None of the values below was calculated or measured; each is a machine-learned estimate of what the named method would yield. Some random noise has been added.

Within surrogate r2SCAN+rVV10, the relaxed interfacial work of separation for Ir (111) in contact with RuO2 (110) (rutile structure) across an interface containing a sheet density of 1.3e15 N atoms per cm² (remark: this method has passed no lab check, and failed one on pairs that react) comes to about 0.28 J m-2.
Surrogate HSE06 puts the sequential binding energy (energy with which the preformed neutral cluster holds one further neutral interstitial) for Li at an interstitial site attached to the Zn3V complex in diamond-cubic Ge at about 1.51 eV.
Surrogate r²SCAN | TiN (001) on HfO2 (100) (polar orthorhombic hafnia structure) with an amount of F equivalent to 1/4 ML between them (remark: not checked against measurements) | relaxed separation work (lower of the values for leaving the impurity on the film or on the substrate) | 1.31 J m-2
For an interstitial F atom in the interfacial region of Pt/Ge (111) (remark: an idealized interface), surrogate r²SCAN gives the segregation energy (dopant energy at the best interface site minus that inside the semiconductor) as -0.53 eV.
As for Be on Si's site next to In on Ge's site in zinc-blende SiGe (F-43m, an ordered alloy), the complex binding energy (> 0 is attractive) for neutral defects with surrogate HSE06 comes out at 0.18 eV.
The separation energy per unit area (after relaxation, impurity kept on the side that minimizes the energy) that surrogate r²SCAN assigns to Sb (0001)/La2SiO5 (100) (X1 oxyorthosilicate structure) with an amount of C equivalent to 1.33 ML between film and substrate (remark: not checked against measurements) is about 0.0 J m-2.
Surrogate r²SCAN predicts the work of separation for Sn (100) bonded to GaN (10-10) (wurtzite structure) with S at 9.6 atoms per nm² in between (remark: not checked against measurements) to be 0.5 J m-2.
The interfacial dopant segregation energy for one S atom in place of a host Si atom at the boundary between Si3Ge (001) and a film of HfO2 (remark: an idealized interface; a learned potential made the glass), according to surrogate r²SCAN, is about -1.1 eV.
System: a defect pair of a Si vacancy defect and a Cd dopant on a Ge site in zincblende Si$_{0.5}$Ge$_{0.5}$ (F$\bar{4}$3m, no. 216, an ordered alloy); functional: surrogate HSE06; binding energy (neutral pair from neutral constituents, isolated defects minus complex): 2.14 eV.
Surrogate HSE06 puts the total binding energy (energy released on assembling the neutral cluster from isolated neutral defects) for the SeB2V complex in diamond-cubic Ge (Fd-3m) at 2.8 eV.
Surrogate r²SCAN segregation energy per dopant atom for the HfZn2/Si (001) heterointerface hosting Sn substituting for Si (remark: an idealized interface): -0.66 eV.
The surrogate r²SCAN value of the best-site segregation energy (interface minus semiconductor interior) for the Ta interstitial at the boundary between Si (001) and a film of La5Si3 (remark: an idealized interface) is -2.12 eV.
Modelling the Bi (0001)/MgO (001) (rock salt structure) interface with 5.7 Zr atoms per square nanometre (remark: not checked against measurements) with surrogate r²SCAN, one finds that the relaxed work of adhesion is 0.1 J m-2.
